The following values are all machine-learning estimates of the named functional's results, rather than calculations or measurements. Some random noise has been added.

Checked the ML-estimated HSE06 binding energy (positive if they attract) (between neutral defects) for a pair made of Ru at a substitutional site and Sb at a substitutional site in diamond cubic Si and got about 1.3 eV.
For the E_bind (> 0 is attractive) for neutral pair from neutral constituents of the Ru–Ta complex (Ru(Si)–Ta(i)) in zinc-blende Si0.5Ge0.5 (ordered alloy structure), ML-estimated HSE06 yields 2.1 eV.
For reference, the ML-estimated r²SCAN+rVV10 impurity-modified work of separation for the Cu (001)-on-TaN-terminated Ta2N (-12-11) interface carrying 6.9 H atoms per square nanometre (remark: this method has passed no lab check, and failed one on pairs that react) is 2.4 J/m^2.
Turning to SnO2 (101) coated with Cu (111), with 4.9 atoms/nm² of B at the boundary (remark: not checked against measurements), the ML-estimated r²SCAN relaxed film-substrate work of separation amounts to 0.15 J/m^2.
Within ML-estimated HSE06, the E_bind (neutral defects, > 0 is attractive) for Ag on In's site next to Cu on In's site in zinc-blende InP (F-43m) comes to 0.2 eV.
In the ML-estimated r²SCAN+rVV10 description of a layer of Bi (0001) on a substrate of V-terminated V2AlC (0001) with 2.14 ML of Cr sandwiched between them (remark: this method has passed no lab check, and failed one on pairs that react), the work of adhesion (energy per area to part the interface into relaxed surfaces, leaving the impurity where the energy is lower) is 2.5 J/m^2.
What does ML-estimated HSE06 give for the association energy (positive = bound) for neutral pair from neutral constituents of interstitial Hf next to interstitial Na in diamond cubic Si (Fd-3m)? 0.87 eV.
The predicted defect-defect binding energy for one C atom in place of a host Se atom directly beside substitutional Mn on the Mo site in 1L MoSe2 (remark: all defects neutral), using ML-estimated HSE06, is 0.99 eV.
Result for the In_Si-Ba_Si complex in zinc-blende Si0.5Ge0.5 (F-43m, #216, alloy in an ordered configuration), ML-estimated HSE06 level, binding energy (energy cost of separating the pair) for neutral defects: 0.7 eV.
According to ML-estimated HSE06, the association energy for neutral pair from neutral constituents (isolated defects minus complex) for a Ni–P defect pair (Ni_Ge–P_Ge) in zinc blende SiGe (F-43m, ordered alloy phase) equals 1.1 eV.
We consider the Cd (0001)/tetragonal zirconia-structured HfO2 (001) interface after the addition of 5.6 atoms of Cl per square nanometre (remark: this method failed a lab check: a work of adhesion's change between two substrates), for which the ML-estimated r²SCAN+rVV10 film-substrate work of separation (including relaxation, with the impurity remaining on the surface where it is more stable) is 0.6 J/m^2.
ML-estimated HSE06 predicts the Eb for neutral pair from neutral constituents (positive means attraction) for Bi on Si's site next to interstitial Mn in diamond cubic Si (Fd-3m) to be about 0.20 eV.
For the incremental interstitial binding energy for a vacancy decorated with four B on adjacent substitutional sites in diamond cubic Si after capturing interstitial C (remark: all defects neutral), the ML-estimated HSE06 value is about 2.5 eV.
In the case of interstitial Ag next to interstitial Mn in zinc-blende SiGe (F-43m, an ordered alloy), the binding energy (positive if they attract) (between neutral defects) from ML-estimated HSE06 is 0.59 eV.
Note on H_O–Sb_Y in C-type yttrium oxide: pairing energy (positive means attraction) for neutral defects with ML-estimated HSE06 is 4.2 eV.
